Machine-learned estimates follow: all values approximate what the named method would give, and none is a calculation or measurement. Some random noise has been added.

For Ag at an interstitial site at the boundary between Ge(001) and a film of NbB2 (remark: an idealized interface), the ML-estimated r2SCAN interface segregation energy is -1.6 eV.
Here the pair binding energy (energy of the isolated neutral defects minus that of the neutral pair) for the 1NN complex of Se at a site normally held by P with substitutional W on the In site in zinc-blende InP is given by ML-estimated HSE06 as 0.14 eV.
The predicted pair stabilization energy (energy saved by combining two neutral defects into a neutral complex) for a pair of adjacent defects in InGaZnO4 comprising Bi at a site normally held by Ga and F on the O sublattice, using ML-estimated HSE06, is about 0.78 eV.
Within the ML-estimated r2SCAN+rVV10 approximation, the film-substrate work of separation (including relaxation, with the impurity remaining on the surface where it is more stable) for Ni(111)/Bi2O3(-101) (bismite structure) with an amount of C equivalent to 0.58 ML between film and substrate (remark: this method failed a lab check: a work of adhesion's change between two substrates) takes the value 0.9 J/m².
Property: incremental binding energy (separate cluster and interstitial minus the combined complex, all neutral); system: an interstitial vanadium atom trapped by a cluster of three In substituted next to a vacancy in Si; ML-estimated HSE06 value: 1.5 eV.
What does ML-estimated r2SCAN+rVV10 give for the impurity-modified work of separation of CuAl2-type W2B(101) covered first with 10.7 O atoms per square nanometre and then with Sr(111) (remark: this method has passed no lab check, and failed one on pairs that react)? 1.8 J/m².
For the Cd_Zn substitutional defect in the first coordination shell of the C_S substitutional defect in ZnS (F-43m), the defect binding energy (pair and separate parts all uncharged, positive means bound) expected from ML-estimated HSE06 is about 0.8 eV.
Within the ML-estimated HSE06 approximation, the pair stabilization energy (energy saved by combining two neutral defects into a neutral complex) for the first-neighbour pair formed by Al on the Si sublattice and Ni substituting for Ge in SiGe, ordered as zinc blende (the real alloy is random) takes the value about 0.4 eV.
ML-estimated HSE06 | the Sn_W substitutional defect in the first coordination shell of Sn on the W sublattice in WSe2 (P63/mmc) | neutral-state binding energy | about 0.7 eV
Within the ML-estimated r2SCAN approximation, the best-site segregation energy (interface minus semiconductor interior) for the C_i defect at an interface site in the VIr3/Ge(001) stack (remark: an idealized interface) takes the value -2.87 eV.
For the work of separation (relaxed, with the impurity staying on whichever surface gives the lower energy) for the interface between Zr(0001) and FeB-type TiSi(110) containing H at a dose of 1.3e15 cm^-2 (remark: not checked against measurements), the ML-estimated r2SCAN value is 2.8 J/m².
For the bulk-to-interface transfer energy (dopant energy at the best interface site minus that in the semiconductor) of In at a site normally held by Ge at the Hf3Si2/Ge(111) interface (remark: an idealized interface), ML-estimated r2SCAN yields -1.25 eV.
According to ML-estimated HSE06, the defect-pair binding energy for a pair of adjacent defects in bulk hexagonal BN comprising C on the B sublattice and F on the N sublattice (remark: all defects neutral) equals 3.4 eV.
For the work of separation (relaxed, with the impurity staying on whichever surface gives the lower energy) for TiAl(101) in contact with AlF3(01-12) (rhombohedral trifluoride structure) across an interface containing an amount of Mg equivalent to 1/3 ML (remark: not checked against measurements), the ML-estimated r2SCAN value is about 0.7 J/m2.
For SiGe (F-43m) with one P atom in place of a host Ge atom sitting right next to an extra Cr atom between lattice sites, ML-estimated HSE06 gives the neutral complex binding energy as 0.90 eV.
